Estimates, from a fitted model

Columns: ML-estimated volume per atom [Å³ per atom]; ML-estimated linear thermal expansion coefficient [10⁻⁶/K]; ML-estimated thermal conductivity [W/m·K]
Nd4K5HSi4O16 | 14.4 14 1.36
Se2Ni2Pb | 19.3 17 11.0
WNbO | 13.2 5.6 22.0
Ca5CoGe9Ba9O33 | 16.1 11 1.80
Rb2FeBr4 | 34 29 0.81
PdMo3Co2 | 13.8 9 17.5
Mo4Nb2O13 | 11.3 6.0 5.6
Pt2Ca7BaO12 | 13.5 13 1.98
V7H5Br2O2Mo | 11.1 14 2.94
Na2InSi4AgO11 | 12.8 9 1.94
Mn4Ge7 | 14.9 18 7.9
Mn2KC4Br2Cl2O24 [C2/m] | 15.6 28 1.74
MnNd32N8Br1.6Cl14.4 | 25 15 1.97
Er2CaSe4 | 27 11 1.87
NdH3(CLi2)3 | 10.5 19 3.00
Li2MoO14Te3Zr2 | 13.4 15 1.26
V2CoSrK2O8 | 14.8 17 1.55
BNiSb | 13.9 10 23.8
Sn3YbSr [Cmce] | 30 17 11.3
Ca2BP2Cl | 23 14 3.04
P6C | 19.9 14 9.7
La2.9Dy0.1OsO7 | 14.4 9 1.86
Li2Mo2H4C4O15 | 10.8 20 2.66
NaCoP3O9 | 12.1 14 2.60
In0.96Tl0.04 | 26 30 57
HoY | 32 10 11.4
CaAgCl3 | 25 24 0.69
Rb3Mg3V4O16 | 15.3 16 2.21
Al3CsS2F6O6 | 14.1 22 2.24
Ba4Si2N4F5 | 16.7 14 1.90
MoAsOF9 | 15.0 25 1.10
RhNi6Ca2Li8F27 | 10.8 20 2.04